Output of a DFT surrogate for known or invented materials:

ML-r2SCAN+rVV10 with HSE06 band edges run on Ru(0001) on HfSiO4(101) (zircon structure) finished: Schottky barrier to the conduction band = 3.8 eV